formula & symmetry & case & functional & remark & transition level ε(0/-) measured down from the CBM [eV] \\
\hline
Sn14H8C9N16O8 & I41/a & N on O's site & ML-r2SCAN with HSE06 band edges & further charges may be stable & 2.1 \\
calcium tungsten oxide Ca$_{3}$WO$_{6}$ & No. 148 & H in an interstitial position (H$_\text{i}$) & ML-HSE06 & further charges may be stable & 0.5 \\
S$_{7}$Te & No. 156 & H in an interstitial position (H$_\text{i}$) & ML-HSE06 & further charges may be stable & 1.0 \\
gallium aluminum phosphide GaAlP$_{2}$ & No. 33 & Al-site Mg (MgAl) & ML-DD-RSH-CAM & further charges may be stable & 2.5 \\